compound	space group	case	method	remark	result
Al3Ag5Mg2	#55	-	ML-DFT-LDA	-	bulk elastic modulus 100 GPa
Hg0.6875Cd0.3125S0.8125Se0.1875/In0.4375Ga0.5625Sb on GaAs(110)	-	-	ML-HSE06 + spin-orbit coupling	this method failed a lab check	conduction band step from Hg0.6875Cd0.3125S0.8125Se0.1875 to In0.4375Ga0.5625Sb 0.71 eV
C4H12Br4N2Pt	#64	-	ML-r2SCAN+rVV10	-	m_h 3.3 m₀
Ge2MnGa2	#38	-	ML-DFT (r2SCAN)	-	modulus of elasticity in shear 39.8 GPa
Ga6Mg5O14	#36	substitutional hafnium on the gallium site (Hf_Ga)	ML-r2SCAN with HSE06 band edges	further charges may be stable	acceptor level (0/-) above E_v 4.67 eV
Al0.1875Ga0.8125As/Hg0.375Zn0.625S on InP(001)	-	-	ML-HSE06 + spin-orbit coupling	this method failed a lab check	valence band step from Hg0.375Zn0.625S to Al0.1875Ga0.8125As 0.86 eV
Au(111) on Hf-ended SrHfO3(010) (orthorhombic perovskite structure)	-	-	ML-r2SCAN+rVV10 with HSE06 band edges	-	E_c − E_F at the interface 3.30 eV
BaCa3O8	#13	-	ML-DFT (r2SCAN)	-	optical permittivity ε_opt 3.30
AuBa5Sb3	#6	-	ML-DFT (r2SCAN)	-	bulk elastic modulus 28.3 GPa
Pt9Mo2Sc	#166	-	ML-DFT (r2SCAN)	-	predicted E_gap 0.00 eV
calcium sulfide (100) (Fm-3m) on Mo2Te3(010) (Cmc2_1)	-	-	ML-r2SCAN+rVV10 with HSE06 band edges	-	valence band step from Mo2Te3 to CaS -0.53 eV
indium	#225	Zr as a dilute alloying solute	ML-DFT (r2SCAN)	-	enthalpy of dissolution of the solute from its elemental form -0.46 eV
a-Ge44Te24Se32 (at.%)	-	-	ML-r2SCAN+rVV10	a learned potential made the glass	density 5.05 g/cm^3
SrZr0.25Sn0.75O3/PbHf0.5Ti0.5O3 heterostructure (substrate: AgNbO3(001))	-	-	an ML model of a dielectric-dependent hybrid + spin-orbit coupling	this method failed a lab check	valence band step from PbHf0.5Ti0.5O3 to SrZr0.25Sn0.75O3 -1.66 eV
TaTi3C4	#221	(111)-oriented surface	ML-DFT (r2SCAN)	-	adsorption energy of OH calculated with the r²SCAN functional -1.84 eV
Sn2Ca5P6	#55	-	ML-r2SCAN+rVV10	-	electron effective mass 0.29 m₀
NdVP2Se8	#12	-	ML-hybrid DFT (HSE06)	-	optical permittivity ε_opt 7.12
P63/mmc WSe2(0001) on R3m BaTiO3(11-20)	-	-	ML-r2SCAN+rVV10 with HSE06 band edges	-	valence band step from BaTiO3 to WSe2 2.03 eV
Sc5MgRe4	P4/mmm	-	ML-DFT (r2SCAN)	-	electrical resistivity at 300 K 27.0 μΩ cm
Cu2HgSnSe4	I-42m	-	ML-DFT (r2SCAN)	without LO-TO splitting	ω_max(Γ) 224 cm^-1
AuPdDy2	#14	-	ML-DFT (r2SCAN)	-	electrical resistivity at 300 K 49 μΩ cm
Al2CrMoO6	P-3m1	-	ML-hybrid DFT (HSE06)	-	predicted E_gap 3.03 eV
Fe2AgNaS4	#7	-	ML-r2SCAN+rVV10	-	electron effective mass 5.2 m₀
Ga2Ca2Ba	#12	(11-2)-oriented surface	ML-DFT (r2SCAN)	-	vacuum work function 2.79 eV